LuS(100) [Fm-3m] contact to HfGeO4(001) [I41/a] by ML-r²SCAN+rVV10 with HSE06 band edges (remark: this method failed a lab check) -> electron barrier height 1.09 eV
Cu2CrF8 in C2/m by ML-r²SCAN+U -> estimated band gap 0.22 eV
NiSc2O3(O2) in C2/c, (13-2) surface, from the bulk band edges by ML-r²SCAN+U -> ionization energy 6.86 eV
CaRh4Sn6 in I-42m by ML-r2SCAN -> ωp 2.81 eV
Ti6RuZn5 in Cmmm, (131) surface by ML-r2SCAN -> r²SCAN adsorption energy of H -1.22 eV
Sc3B4 in Immm, neutral vacancy on the B sublattice, B-rich by ML-r2SCAN -> formation energy E_f 2.51 eV
FePt(101) [P4/mmm] grown on GeSe(100) [Pnma] by ML-r²SCAN+rVV10 (remark: this method failed a lab check) -> work per unit area to separate the interface into two free surfaces 1.43 J/m²
interface of AlSb with ZnCdSe (25% Zn) on a (001) GaSb substrate by ML-HSE06 + spin-orbit coupling (remark: this method failed a lab check) -> conduction-band edge of Zn0.25Cd0.75Se above that of AlSb -1.17 eV